Machine-learning estimates, not calculations

{"formula": "Ti5Si3(10-10) on a CoSi2(110) substrate", "xc": "ML-estimated r²SCAN+rVV10", "work of interfacial separation [J m⁻²]": 4.28}
{"formula": "Rh(100) on a CaAg(001) substrate", "xc": "ML-estimated r²SCAN+rVV10", "work of interfacial separation [J m⁻²]": 3.29}
{"formula": "TaN(10-11) (P-6m2) on a Ba2PCl(0001) substrate", "xc": "ML-estimated r²SCAN+rVV10", "remark": "this method failed a lab check: work of separation", "work of interfacial separation [J m⁻²]": 0.91}
{"formula": "HfC(100) on a Pd(100) substrate", "xc": "ML-estimated r²SCAN+rVV10", "work of interfacial separation [J m⁻²]": 3.22}
{"formula": "Rh(111) on a CaO2(001) substrate", "xc": "ML-estimated r²SCAN+rVV10", "remark": "this method failed a lab check: work of separation", "work of interfacial separation [J m⁻²]": 3.78}
{"formula": "TbAs(100) on a RbI(110) substrate", "xc": "ML-estimated r²SCAN+rVV10", "remark": "this method failed a lab check: work of separation", "work of interfacial separation [J m⁻²]": 0.33}
{"formula": "ScS(100) on a Pd3B(001) substrate", "xc": "ML-estimated r²SCAN+rVV10", "work of interfacial separation [J m⁻²]": 1.98}
{"formula": "Sn(110) on an YCu5(10-10) substrate", "xc": "ML-estimated r²SCAN+rVV10", "work of interfacial separation [J m⁻²]": 2.31}
{"formula": "Ta(110) on Ti-ended TiB2(0001) (aluminium diboride structure)", "xc": "ML-estimated r²SCAN+rVV10", "remark": "this method has passed no lab check, and failed one on pairs that react", "work of separation (WoS) [J m⁻²]": 5.16}
{"formula": "CsAuCl3(112) on a Rb2TeCl6(110) substrate", "xc": "ML-estimated r²SCAN+rVV10", "work of interfacial separation [J m⁻²]": 0.18}
{"formula": "Cu(001) on Nb2O5(110) (B-type pentoxide structure)", "xc": "ML-estimated r²SCAN+rVV10", "remark": "this method failed a lab check: a work of adhesion's change between two substrates", "work of separation (WoS) [J m⁻²]": 1.1}
{"formula": "La2BiO2(101) on a Cu2ZnSiS4(010) substrate", "xc": "ML-estimated r²SCAN+rVV10", "remark": "this method failed a lab check: work of separation", "work of interfacial separation [J m⁻²]": 0.71}
{"formula": "Ti2InN(0001) on a Pd(110) substrate", "xc": "ML-estimated r²SCAN+rVV10", "work of interfacial separation [J m⁻²]": 5.31}
{"formula": "Ni(111) on SrF2(111) (fluorite structure)", "xc": "ML-estimated r²SCAN+rVV10", "remark": "this method failed a lab check: a work of adhesion's change between two substrates", "work of separation (WoS) [J m⁻²]": 0.55}
{"formula": "hexagonal CdS(11-20) on a BaPdS2(010) substrate", "xc": "ML-estimated r²SCAN+rVV10", "work of interfacial separation [J m⁻²]": 0.49}
{"formula": "WN(10-10) on a SiGe(110) substrate", "xc": "ML-estimated r²SCAN+rVV10", "remark": "this method failed a lab check: work of separation", "work of interfacial separation [J m⁻²]": 1.25}
{"formula": "Ir(001) on AlF3(11−20) (rhombohedral trifluoride structure)", "xc": "ML-estimated r²SCAN+rVV10", "remark": "this method failed a lab check: a work of adhesion's change between two substrates", "work of separation (WoS) [J m⁻²]": 0.32}
{"formula": "Pnma Ca2Ge(100) on I41/amd LuPO4(110)", "xc": "ML-estimated r²SCAN+rVV10", "work of interfacial separation [J m⁻²]": 0.74}
{"formula": "Cr(110) on a GdGaO3(100) substrate", "xc": "ML-estimated r²SCAN+rVV10", "remark": "this method failed a lab check: work of separation", "work of interfacial separation [J m⁻²]": 2.62}
{"formula": "I4/mmm MoSi2(001) on P4/mmm PdHg(101)", "xc": "ML-estimated r²SCAN+rVV10", "work of interfacial separation [J m⁻²]": 2.62}
{"formula": "La(001) on AlN(11−20) (wurtzite structure)", "xc": "ML-estimated r²SCAN+rVV10", "remark": "this method failed its lab check", "work of separation (WoS) [J m⁻²]": 1.88}
{"formula": "Pnnm CrB4(101) on Pnma Cr3C2(001)", "xc": "ML-estimated r²SCAN+rVV10", "work of interfacial separation [J m⁻²]": 4.56}
{"formula": "P213 PdGa(100) on Fm-3m Cs2TeBr6(100)", "xc": "ML-estimated r²SCAN+rVV10", "remark": "this method failed a lab check: work of separation", "work of interfacial separation [J m⁻²]": 0.28}
{"formula": "Au(111) on a TbTe(100) substrate", "xc": "ML-estimated r²SCAN+rVV10", "work of interfacial separation [J m⁻²]": 1.67}
{"formula": "Mg(0001) on BaO-ended BaSnO3(001) (cubic perovskite structure)", "xc": "ML-estimated r²SCAN+rVV10", "remark": "this method failed a lab check: a work of adhesion's change between two substrates", "work of separation (WoS) [J m⁻²]": 0.69}
{"formula": "Pd3S(110) on a Pd(111) substrate", "xc": "ML-estimated r²SCAN+rVV10", "work of interfacial separation [J m⁻²]": 2.83}
{"formula": "ScPt(110) on a ZnGa2O4(110) substrate", "xc": "ML-estimated r²SCAN+rVV10", "remark": "this method failed a lab check: work of separation", "work of interfacial separation [J m⁻²]": 3}
{"formula": "Re(0001) on B-ended ReB2(0001) (rhenium diboride structure)", "xc": "ML-estimated r²SCAN+rVV10", "remark": "this method has passed no lab check, and failed one on pairs that react", "work of separation (WoS) [J m⁻²]": 4.93}
{"formula": "Pm-3m Fe4N(111) on Fm-3m VH2(111)", "xc": "ML-estimated r²SCAN+rVV10", "work of interfacial separation [J m⁻²]": 3.77}
{"formula": "RuO2(110) on a Sr(0001) substrate", "xc": "ML-estimated r²SCAN+rVV10", "work of interfacial separation [J m⁻²]": 3.44}
{"formula": "P-3m1 Zr5Te6(11-20) on Fm-3m Ag(110)", "xc": "ML-estimated r²SCAN+rVV10", "work of interfacial separation [J m⁻²]": 1.42}
{"formula": "WC(11-20) on a Pd4S(110) substrate", "xc": "ML-estimated r²SCAN+rVV10", "work of interfacial separation [J m⁻²]": 4.17}